Calculated results with some random noise added

wurtzite AlN, O on N's site next to interstitial N; approximate HSE06 (remark: the host may rearrange around O_N–N_i(+1)); transition level above valence band (+1/0) 1.57 eV
SiC in P63mc, fluorine migration by the interstitial mechanism, 4H, charge +1; approximate HSE06; hopping barrier for long-range diffusion (within the (0 0 1) plane) 2.6 eV
silicon, first-neighbour pair formed by the Bi_Si substitutional defect and one F atom in an interstitial position; approximate HSE06; binding energy of the complex formed via Bi_Si(+1) + F_i(+1) → Bi_Si–F_i(+2) -0.51 eV
wurtzite GaN, P atom occupying a N site beside Cd at a Ga site; approximate HSE06 (remark: Cd_Ga–P_N(+4) can rearrange into a lower defect; Cd_Ga–P_N(+4) may not be converged; Cd_Ga–P_N can rearrange into a lower defect); position of the +4/0 level above the VBM 0.84 eV